According to ML-HSE06 + SOC, Zn0.3125Cd0.6875Se/In0.125Al0.625Ga0.25P on InP(001) (remark: this method failed a lab check) has an electron barrier from the first layer into the second of 0.40 eV.
According to ML-r2SCAN+rVV10, Sr4SnInTe2 (#10) has an estimated band gap of 0.00 eV.
According to ML-r2SCAN, the (112) surface of Sr2ZnWO6 (C2/m) has an ionization energy of 6.26 eV.
According to ML-r2SCAN, Ca11La11Zn18Pd8 (#139) has a plasma frequency of 2.18 eV.
At the ML-r2SCAN level, K2B12F12 (potassium dodecafluoro-closo-dodecaborate) (#15) shows a bulk modulus of 13.8 GPa.
According to ML-r2SCAN, a-HfO2 with a largely disordered ZnSr overlayer (remark: a learned potential made the glass) has a unrelaxed work of separation of 2.66 J/m².
At the ML-HSE06 level, BaCu2O2(52-70) surface (#176) (from the bulk band edges) shows an ionization energy of 4.31 eV.
At the ML-r2SCAN+rVV10 with HSE06 band edges level, Ga(010)/wurtzite-type ZnO(11−20) shows an electron barrier of -0.11 eV.